Output of a DFT surrogate for possibly hypothetical materials (not calculations):

With ML-r2SCAN meta-GGA, we obtain for a hexagonal Ti<sub>6</sub>SiTe<sub>2</sub>(21-31) slab (P-62m) a specific surface energy of 1.40 J/m2.
Calculations on Sr-terminated SrHfO<sub>3</sub>(010) with an Al(001) overlayer with ML-r²SCAN+rVV10 with HSE06 band edges yield an n-type barrier height of 1.44 eV.